Values estimated by a neural network for materials that may not exist

FeRu5Si2 in P-3m1, No. 164, (01-13) surface plane by ML-PBEsol -> surface energy 2.4 J/m²
Cs7BaIrF14 in Fm-3m, No. 225, (111) surface plane by ML-r2SCAN -> surface energy 0.2 J/m²
zirconium diarsenide in P63/mmc, No. 194, (0001) surface plane by ML-r2SCAN -> surface energy 0.5 J/m²
magnesium in P63/mmc, No. 194, (0001) surface plane by ML-r2SCAN -> surface energy 0.6 J/m²
KTl2I3 in Immm, No. 71, (011) surface plane by ML-r2SCAN+rVV10 -> surface energy 0.2 J/m²
RuOsP4 in P2/m, No. 10, (11-2) surface plane by ML-r2SCAN -> surface energy 1.9 J/m²
Zr17Al2Ge9As2P3 in P-6m2, No. 187, (10-11) surface plane by ML-r2SCAN -> surface energy 1.7 J/m²
Nd3Bi2S in P-3m1, No. 164, (01-11) surface plane by ML-r2SCAN+rVV10 -> surface energy 0.8 J/m²
Y2InN3 in Pnma, No. 62, (102) surface plane by ML-r2SCAN -> surface energy 1.3 J/m²
Hf2AlGe in Cmcm, No. 63, (130) surface plane by ML-r2SCAN -> surface energy 1.6 J/m²
Sc6Ag5Au in Cmmm, (151) surface by ML-r2SCAN -> surface energy 1.3 J/m²
Ca2P2S6 in P31m, No. 157, (11-22) surface plane by ML-r2SCAN+rVV10 -> surface energy 0.4 J/m²